Estimates from a network trained on simulations for real and hypothetical materials.

Formula & Theory & Remark & Result \\
\hline
amorphous silicon tantalum oxynitride (Si0.83Ta0.17O1.44N0.43) & ML-hybrid DFT (HSE06) & a learned potential made the glass & predicted E_gap (incl. tail states) 3.5 eV \\
amorphous Si68Mg25Ti7 oxynitride with 40% N & ML-DFT (r2SCAN) & a learned potential made the glass & predicted E_gap (incl. tail states) 2.2 eV \\
amorphous tellurium strontium lanthanum oxynitride (Te0.62Sr0.34La0.04O1.428N0.141) & ML-DFT (r2SCAN) & a learned potential made the glass & predicted E_gap (incl. tail states) 2.5 eV \\
amorphous Si–Te (18 at.% Si and 82 at.% Te) & ML-r2SCAN+D3 & a learned potential made the glass & predicted E_g (without band tails) 1.1 eV \\
amorphous As25Se49Te26 & ML-r2SCAN+D3 & a learned potential made the glass & predicted E_g (without band tails) 1.3 eV \\
amorphous gallium oxynitride (GaO0.797N0.468) & ML-DFT (r2SCAN) & a learned potential made the glass & predicted E_gap (incl. tail states) 2.3 eV \\
amorphous Si59Y25La16 oxide & ML-hybrid DFT (HSE06) & a learned potential made the glass & predicted E_gap (incl. tail states) 5.8 eV \\
amorphous Ge–Sb–Se (24 at.% Ge, 26 at.% Sb and 50 at.% Se) & ML-hybrid DFT (HSE06) & a learned potential made the glass & predicted E_g (without band tails) 1.7 eV \\
amorphous Ge–Si–Sb–S (19 at.% Ge, 21 at.% Si, 19 at.% Sb and 41 at.% S) & ML-r2SCAN+D3 & a learned potential made the glass & predicted E_g (without band tails) 1.6 eV \\
amorphous As–Sb–Te (50 at.% As, 14 at.% Sb and 36 at.% Te) & ML-hybrid DFT (HSE06) & a learned potential made the glass & predicted E_g (without band tails) 1.3 eV \\
amorphous Si80Sc13La7 oxide & ML-hybrid DFT (HSE06) & a learned potential made the glass & predicted E_gap (incl. tail states) 5.8 eV \\
amorphous Ge22Ga18As17Te35Se8 & ML-r2SCAN+D3 & a learned potential made the glass & predicted E_g (without band tails) 1.2 eV \\
amorphous Ta79Se21 oxide & ML-hybrid DFT (HSE06) & a learned potential made the glass & predicted E_gap (incl. tail states) 4.4 eV \\
amorphous Si45Ta29Al26 oxynitride with 23% N & ML-hybrid DFT (HSE06) & a learned potential made the glass & predicted E_gap (incl. tail states) 3.7 eV \\
amorphous Ge28Te51S21 & ML-hybrid DFT (HSE06) & a learned potential made the glass & predicted E_g (without band tails) 1.5 eV \\
amorphous Ti45Mg32Ta12Ge11 oxide & ML-DFT (r2SCAN) & a learned potential made the glass & predicted E_gap (incl. tail states) 3.2 eV \\
amorphous Ga–Si–As–Se (9 at.% Ga, 16 at.% Si, 10 at.% As and 65 at.% Se) & ML-hybrid DFT (HSE06) & a learned potential made the glass & predicted E_g (without band tails) 2.4 eV \\
amorphous silicon strontium aluminum oxynitride (Si0.7Sr0.22Al0.08O1.139N0.4) & ML-DFT (r2SCAN) & a learned potential made the glass & predicted E_gap (incl. tail states) 3.5 eV \\
amorphous Si0.67Ta0.14Al0.12Ti0.07Ox & ML-DFT (r2SCAN) & a learned potential made the glass & predicted E_gap (incl. tail states) 3.5 eV \\
amorphous Al0.51Si0.36Y0.13Ox & ML-DFT (r2SCAN) & a learned potential made the glass & predicted E_gap (incl. tail states) 4.5 eV \\
amorphous silicon aluminum oxynitride (Si0.69Al0.31O1.123N0.481) & ML-DFT (r2SCAN) & a learned potential made the glass & predicted E_gap (incl. tail states) 3.8 eV \\
amorphous Sb oxynitride with 6% N & ML-hybrid DFT (HSE06) & a learned potential made the glass & predicted E_gap (incl. tail states) 2.9 eV \\
amorphous Ge33As26Te11S30 & ML-hybrid DFT (HSE06) & a learned potential made the glass & predicted E_g (without band tails) 1.7 eV \\
amorphous Ga–Te–Se (49 at.% Ga, 12 at.% Te and 39 at.% Se) & ML-r2SCAN+D3 & a learned potential made the glass & predicted E_g (without band tails) 1.8 eV \\
amorphous Ge–As–Te–Se (4 at.% Ge, 13 at.% As, 41 at.% Te and 42 at.% Se) & ML-hybrid DFT (HSE06) & a learned potential made the glass & predicted E_g (without band tails) 1.6 eV \\
amorphous Ge–Si–Te–Se (19 at.% Ge, 21 at.% Si, 19 at.% Te and 41 at.% Se) & ML-hybrid DFT (HSE06) & a learned potential made the glass & predicted E_g (without band tails) 2.0 eV \\
amorphous Si65Al29Y6 oxynitride with 6% N & ML-hybrid DFT (HSE06) & a learned potential made the glass & predicted E_gap (incl. tail states) 5.2 eV \\
amorphous silicon aluminum oxynitride (Si0.52Al0.48O1.091N0.446) & ML-hybrid DFT (HSE06) & a learned potential made the glass & predicted E_gap (incl. tail states) 4.5 eV \\
amorphous In–V–Se (28 at.% In, 4 at.% V and 68 at.% Se) & ML-r2SCAN+D3 & a learned potential made the glass & predicted E_g (without band tails) 1.3 eV \\
amorphous Sb–Se (27 at.% Sb and 73 at.% Se) & ML-r2SCAN+D3 & a learned potential made the glass & predicted E_g (without band tails) 1.0 eV \\
amorphous Sb–Te–Se (20 at.% Sb, 25 at.% Te and 55 at.% Se) & ML-hybrid DFT (HSE06) & a learned potential made the glass & predicted E_g (without band tails) 1.3 eV \\
amorphous Si77Sc20La3 oxide & ML-hybrid DFT (HSE06) & a learned potential made the glass & predicted E_gap (incl. tail states) 5.8 eV \\